Estimated by a model fitted to DFT

ML-predicted r2SCAN+rVV10 gives AlGaN$_{2}$(110) [Pmc2$_{1}$] [wurtzite (10-10)] with a Ta$_{3}$AlC$_{2}$(0001) [P6$_{3}$/mmc] overlayer (remark: this method failed a lab check: work of separation) a work of separation (WoS) of 3.89 J m-2.
ML-predicted r2SCAN+rVV10 predicts that LaAlO$_{3}$(110) [Pm$\bar{3}$m] with an Ag$_{2}$O(110) [Pn$\bar{3}$m] overlayer has a work of separation (WoS) of 1.12 J m-2.
ML-predicted r2SCAN+rVV10 predicts that Ni(111) bonded to TiAl-ended Ti$_{3}$AlN(111) (remark: this method has passed no lab check, and failed one on pairs that react) has an interfacial cleavage energy of 4.94 J m-2.
ML-predicted r2SCAN+rVV10 predicts that CaB$_{2}$O$_{4}$(001) [Pbcn] with an YPd$_{3}$(110) [Pm$\bar{3}$m] overlayer (remark: this method failed a lab check: work of separation) has a work of separation (WoS) of 0.84 J m-2.